# Machine-learning estimates for possibly hypothetical materials

At the ML-r2SCAN meta-GGA level, Ca2AlN (space group Cmcm, no. 63) shows a reflectance (dip in reflectance) of 33.0 %.

At the ML-r2SCAN meta-GGA level, SrNiSi (space group I41md, no. 109) shows a reflectance (dip in reflectance) of 38.5 %.

According to ML-r2SCAN meta-GGA, Ag2CaSnSe4 (space group C2/m, no. 12) has a reflectance (dip in reflectance) of 26.1 %.

According to ML-r2SCAN+rVV10, TiSiSe (space group P4/nmm, no. 129) has a reflectance (dip in reflectance) of 40.8 %.

According to ML-r2SCAN meta-GGA, SrNi5P3 (space group Cmcm, no. 63) has a reflectance (dip in reflectance) of 43.0 %.

According to ML-r2SCAN+rVV10, SrPdBi2 (space group P4/mmm) has a reflectance (dip in reflectance) of 36.8 %.

At the ML-r2SCAN+rVV10 level, Ca2S (space group P4/mmm, no. 123) shows a reflectance (dip in reflectance) of 9.2 %.

According to ML-r2SCAN meta-GGA, La2RhAuZn4 (space group Amm2, no. 38) has a reflectance (dip in reflectance) of 52.1 %.

According to ML-r2SCAN meta-GGA, Sr2Ni3In6 (space group C2/m) has a reflectance (dip in reflectance) of 47.9 %.

At the ML-r2SCAN meta-GGA level, MgAlNiSn3Rh4 (space group F-43m, no. 216) shows a reflectance (dip in reflectance) of 42.1 %.

According to ML-r2SCAN meta-GGA, Mg2GaSi2 (space group P-1, no. 2) has a reflectance (dip in reflectance) of 53.6 %.

At the ML-r2SCAN meta-GGA level, Mo4C2SbAs (space group P-6m2, no. 187) shows a reflectance (dip in reflectance) of 46.3 %.

At the ML-r2SCAN meta-GGA level, TiTaFeN (space group P-4, no. 81) shows a reflectance (dip in reflectance) of 48.5 %.

According to ML-r2SCAN meta-GGA, RaCrTe2 (space group P4/nmm, no. 129) has a reflectance (dip in reflectance) of 16.7 %.

According to ML-r2SCAN meta-GGA, TaFeRhAl (space group I-4m2, no. 119) has a reflectance (dip in reflectance) of 47.4 %.

According to ML-r2SCAN meta-GGA, MnHfIr2Zn (space group I-4m2, no. 119) has a reflectance (dip in reflectance) of 47.0 %.

At the ML-r2SCAN meta-GGA level, Sc3S4 (space group P-3) shows a reflectance (dip in reflectance) of 11.7 %.

At the ML-r2SCAN+rVV10 level, LiCu4Br6 (space group Amm2, no. 38) shows a reflectance (dip in reflectance) of 6.3 %.

According to ML-r2SCAN meta-GGA, ZrIn (space group P4/mmm) has a reflectance (dip in reflectance) of 43.1 %.

At the ML-r2SCAN meta-GGA level, YPt6Mg (space group P4/mmm, no. 123) shows a reflectance (dip in reflectance) of 51.2 %.

At the ML-r2SCAN meta-GGA level, ZrNb2W (space group P4/mmm, no. 123) shows a reflectance (dip in reflectance) of 53.2 %.

At the ML-r2SCAN meta-GGA level, CaTa5Nb24Mo (space group Fm-3m, no. 225) shows a reflectance (dip in reflectance) of 51.9 %.

According to ML-r2SCAN meta-GGA, ZnAgIr4Pt4 (space group Immm, no. 71) has a reflectance (dip in reflectance) of 67.3 %.

At the ML-r2SCAN meta-GGA level, GaRu (space group Pmma, no. 51) shows a reflectance (dip in reflectance) of 44.9 %.